{"formula": "crystalline Mo3Rh–amorphous HfO2 interface, with 4.5 O/nm² at the interface", "xc": "ML-r²SCAN", "remark": "a learned potential made the glass; this method failed a lab check", "effective work function [eV]": 4.51}
{"formula": "Ca6ZrO8", "sg": "Fm-3m", "case": "Zr_Ca center", "xc": "ML-HSE06", "remark": "further charges may be stable", "transition level above valence band (0/-1) [eV]": 5.55}
{"formula": "a-Ta56Ag12Se32", "xc": "ML-r²SCAN+rVV10", "remark": "a learned potential made the glass", "formation energy [eV/atom]": -0.27}
{"formula": "Ga2TeS4", "sg": "I4/m", "case": "N on S's site", "xc": "ML-HSE06", "remark": "further charges may be stable", "transition level above valence band (0/-1) [eV]": 0.53}